Estimated by a model fitted to DFT

R-3m LiPb(01-12) on Pca21 HfO2(110) by ML-r²SCAN+rVV10 (remark: this method failed a lab check: work of separation) → ideal work of separation (W_sep) 1.59 J m⁻²
film of Ba (110) on CeO2 (110) (fluorite type) by ML-r²SCAN+rVV10 (remark: this method failed a lab check: a work of adhesion's change between two substrates) → separation work 1.91 J m⁻²
monoclinic TaS3 (10-2) deposited on tetragonal NbP (001) by ML-r²SCAN+rVV10 → ideal work of separation (W_sep) 2.68 J m⁻²
antifluorite Ir2P (100) deposited on cubic SrMg (100) by ML-r²SCAN+rVV10 → ideal work of separation (W_sep) 3.68 J m⁻²
hexagonal Hf (10-10) deposited on hexagonal Nd (0001) by ML-r²SCAN+rVV10 → ideal work of separation (W_sep) 2.66 J m⁻²
hexagonal LaCu2 (0001) deposited on CsCl-type NdCd (110) by ML-r²SCAN+rVV10 → ideal work of separation (W_sep) 2.3 J m⁻²
cubic LaMg2 (111) deposited on cubic MgAg (100) by ML-r²SCAN+rVV10 → ideal work of separation (W_sep) 2.05 J m⁻²
tetragonal Nb5Si3 (100) deposited on cubic Mo3Ge (100) by ML-r²SCAN+rVV10 → ideal work of separation (W_sep) 4.35 J m⁻²
Pm-3m HoHg(100) on P63/mmc Mg(0001) by ML-r²SCAN+rVV10 → ideal work of separation (W_sep) 1.72 J m⁻²
film of Ag (111) on ScN (001) (rock salt type) by ML-r²SCAN+rVV10 (remark: this method failed its lab check) → separation work 1 J m⁻²
cubic YNiBi (100) deposited on cubic BaF2 (110) by ML-r²SCAN+rVV10 → ideal work of separation (W_sep) 0.72 J m⁻²
monoclinic Ga2O3 (100) deposited on δ-UO3 (100) by ML-r²SCAN+rVV10 → ideal work of separation (W_sep) 0.48 J m⁻²